Rough figures, taken from calculations and perturbed at random

According to approximate DFT-HSE06, La at the Hf position next to Sc at the Hf position (La_Hf–Sc_Hf) in o-HfO₂ [Pca2₁] (remark: the host may rearrange around La_Hf–Sc_Hf(0)) has a binding energy of the complex (neutral defects, energy cost of separating the pair) of 1.17 eV. At the approximate DFT-HSE06 level, Cl at the O position next to Cl at the O position (Cl_O–Cl_O) in α-Al₂O₃ [R3̄c] shows a binding energy of the complex (neutral defects, energy cost of separating the pair) of 2.51 eV.